ML-r2SCAN predicts that the Mg_Pt + Pt_Mg antisite pair in Pt3Mg2 in No. 63 (charge: 0) has a site-exchange energy for two neighboring atoms of 1.27 eV.